Estimates, from a fitted model

Columns: ML-estimated fundamental band gap [electron volts]; ML-estimated average volume per atom [Å³]; ML-estimated highest phonon frequency [wavenumbers]
AgScMo2O8 = 2.82, 12.89, 911
BaAg2Se1.94S0.06 = 1.55, 25.8, 189
BaO3 = 3.66, 15.58, 971
FeY2S2N7 = 2.02, 15.06, 1443
P21 FeBr2O6 = 2.58, 14.98, 907
Ga0.9B0.1N = 3.51, 10.97, 831
AuMnSe3 = 0.87, 22.6, 241
Mo2K2Se2S11 = 1.78, 24.4, 528
Ti0.76Si0.24O2 = 3.34, 11.09, 966
ZnTiNd2Si3O12 = 3.74, 12.29, 1025
Li0.85Cs0.15GdO2 = 5.64, 13.86, 608
In3YS6 = 1.27, 22.1, 344
Al2SiPbSe6 = 2.29, 25.4, 537
Pb0.95Sr0.05BiO2Br = 2.50, 20.5, 492
CsRb3Sm2Te5 = 1.85, 42.8, 153
Na0.5GeHg1.7Zn0.05S4 = 2.40, 23.7, 436